Estimated by a model fitted to DFT

cubic boron arsenide, P at the As position paired with Na at the B position (P_As–Na_B)
functional: ML-estimated HSE
pair binding energy for Fermi energy at the valence band edge (isolated defects minus complex): 0.84 eV

2H-tungsten diselenide, W monovacancy paired with Hf at the W position (V_W–Hf_W)
functional: ML-HSE
remark: shallow levels aren't counted
(-/2-) CTL above the VBM: 0.72 eV

zinc-blende ZnSe in F-43m, C on Se's site next to C on Zn's site
functional: ML-estimated HSE
remark: shallow levels aren't counted
(+/0) CTL above the VBM: 0.23 eV

hexagonal boron nitride, Li interstitial paired with a N antisite on the B site (Li_i–N_B)
functional: ML-predicted HSE
pair binding energy for neutral pair from neutral constituents (isolated defects minus complex): 2.69 eV

rhombohedral lanthanum aluminum oxide, interstitial H diffusion, +1 charge state
functional: estimated r²SCAN
migration barrier: 0.5 eV

w-aluminum nitride, Zn at the Al position paired with Y at the Al position (Zn_Al–Y_Al)
functional: ML-predicted HSE
pair binding energy for Fermi energy at mid-gap (isolated defects minus complex): 0.05 eV

4H-silicon carbide in No. 186, Sc at the Si position paired with Pd at the C position (Sc_Si–Pd_C)
functional: estimated HSE
pair binding energy for Fermi energy at mid-gap (isolated defects minus complex): 0.93 eV

zinc-blende ZnS, migration of the F_S–V_S pair, +3 charge state
functional: ML-predicted r²SCAN
migration barrier: 1.72 eV

InGaZnO4 in P2/m, Ca on In's site next to W on In's site, an ordered alloy
functional: estimated HSE
remark: shallow levels aren't counted
(2+/+) CTL above the VBM: 2.41 eV

zircon-type ZrSiO4, interstitial Be diffusion, +2 charge state
functional: ML-estimated r²SCAN
migration barrier: 0.54 eV

α-quartz silicon dioxide, interstitial H diffusion, -1 charge state
functional: ML-estimated r²SCAN
migration barrier: 0.75 eV

diamond (carbon), K interstitial paired with a substitutional Lu dopant (K_i–Lu_C)
functional: ML-predicted HSE
remark: shallow levels aren't counted
(2+/+) CTL above the VBM: 0.82 eV

2H-tungsten disulphide in No. 194, Na interstitial paired with P at the W position (Na_i–P_W)
functional: estimated HSE
pair binding energy for (P_W-Na_i)^{0} formed from P_W^{-} + Na_i^{+} (isolated defects minus complex): 0.71 eV

beta-Ga2O3 in C2/m, interstitial Cr next to interstitial Ni
functional: surrogate HSE
pair binding energy for Fermi level at the host's own trapped hole's level (isolated defects minus complex): -1.65 eV

TiC in Fm-3m, S migration by the vacancy mechanism, rock-salt, on Ti's site, paired with a vacancy of Ti
functional: ML-r²SCAN
migration barrier: 5.06 eV

monoclinic ZrO2 in P21/c, Cd on Zr's site next to Sr on Zr's site
functional: surrogate HSE
pair binding energy for (Cd_Zr-Sr_Zr)^{4-} formed from Cd_Zr^{2-} + Sr_Zr^{2-} (isolated defects minus complex): -0.55 eV

alpha-stannous oxide, Ti at the Sn position paired with Ga at the Sn position (Ti_Sn–Ga_Sn)
functional: ML-estimated HSE
pair binding energy for Fermi energy at mid-gap (isolated defects minus complex): -0.01 eV

bixbyite yttrium(III) oxide, interstitial W diffusion, +1 charge state
functional: ML-r²SCAN
migration barrier: 1.62 eV

diamond-cubic Ge in Fd-3m, S on Ge's site next to interstitial vanadium (V, which isn't a vacancy)
functional: surrogate HSE
pair binding energy for (S_Ge-vanadium_i)^{0} formed from S_Ge^{0} + vanadium_i^{0} (isolated defects minus complex): 1.42 eV

zinc-blende SiGe, Cu interstitial paired with the Cr interstitial (Cu_i–Cr_i), ordered arrangement of the alloy atoms
functional: surrogate HSE
pair binding energy for Fermi energy at the conduction band edge (isolated defects minus complex): 0.74 eV

hexagonal La2O3 in P-3m1, Sc on La's site next to Te on O's site
functional: estimated HSE
pair binding energy for (Sc_La-Te_O)^{2-} formed from Sc_La^{-} + Te_O^{-} (isolated defects minus complex): 0.91 eV

rutile TiO2 in P42/mnm, vacancy of O next to interstitial vanadium (V, which isn't a vacancy)
functional: ML-HSE
pair binding energy for (V_O-vanadium_i)^{4+} formed from V_O^{2+} + vanadium_i^{2+} (isolated defects minus complex): 0.15 eV

zinc-blende gallium(III) arsenide, migration of the S_As–V_As pair, neutral
functional: ML-r²SCAN
migration barrier: 2.56 eV

periclase (magnesia), La at the Mg position paired with F at the O position (La_Mg–F_O)
functional: estimated HSE
remark: shallow levels aren't counted
(2+/0) CTL above the VBM: 5.98 eV